Machine-learning estimates, not calculations

- cubic Y2O3 (space group Ia-3), Fe on Y's site next to Si on Y's site: ML-predicted HSE06 (remark: shallow levels aren't counted) E(3+/2+) - E_VBM 0.39 eV
- AlN, Fe(i)–Li(i) center: estimated HSE06 (remark: shallow levels aren't counted) E(+/−) - E_VBM 5.26 eV
- GaN, Y(Ga)–H(i) center: surrogate HSE06 (remark: shallow levels aren't counted) E(+/−) - E_VBM 2.83 eV
- 4H-SiC (space group P63mc), vacancy of C next to interstitial F: estimated HSE06 (remark: shallow levels aren't counted) E(0/−) - E_VBM 2.34 eV
- diamond (C), B(C)–Si(C) center: ML-predicted HSE06 (remark: shallow levels aren't counted) E(+/0) - E_VBM 0.29 eV
- α-BeO, Re(Be)–Zr(Be) center: ML-HSE06 (remark: shallow levels aren't counted) E(3+/2+) - E_VBM 4.4 eV
- α-quartz SiO2 (space group P3_221, trigonal), V(O)–Li(i) center: ML-HSE06 (remark: shallow levels aren't counted) E(0/−) - E_VBM 6.63 eV
- monoclinic ZrO2, Ga(Zr)–Zr(O) center: ML-predicted HSE06 (remark: shallow levels aren't counted) E(5+/3+) - E_VBM 2.14 eV
- theta-Al2O3, P(Al)–V(O) center: ML-HSE06 (remark: shallow levels aren't counted) E(4+/2+) - E_VBM 2 eV
- bixbyite In2O3 (space group Ia-3), Ti on In's site next to interstitial C: ML-HSE06 (remark: shallow levels aren't counted) E(5+/3+) - E_VBM 1.4 eV
- rutile SnO2 (space group P42/mnm), C on O's site next to interstitial Cr: surrogate HSE06 (remark: shallow levels aren't counted) E(2+/+) - E_VBM 2.23 eV
- monoclinic HfO2 (space group P2_1/c, monoclinic), Cd(Hf)–Ta(Hf) center: surrogate HSE06 (remark: shallow levels aren't counted) E(2−/3−) - E_VBM 5.6 eV
- BN (space group F-43m, cubic), La(B)–V(B) center: ML-HSE06 (remark: shallow levels aren't counted) E(+/0) - E_VBM 1.3 eV
- ordered Hf0.5Zr0.5O2 (space group Pc, monoclinic), Ca(Zr)–Zn(Hf) center, an ordered alloy: surrogate HSE06 (remark: shallow levels aren't counted) E(−/2−) - E_VBM 1.34 eV
- rutile (TiO2), Al(Ti)–Fe(i) center: surrogate HSE06 (remark: shallow levels aren't counted) E(3+/2+) - E_VBM 0.38 eV
- Si, Cu(i)–Na(i) center: surrogate HSE06 (remark: shallow levels aren't counted) E(+/0) - E_VBM 0.95 eV